Within ML-r2SCAN meta-GGA, a (01-12)-oriented surface of rhombohedral Ba2SrSi6O6N6 (R-3) is found to have an energy of occupied surface states above the valence band maximum of 0.488 eV.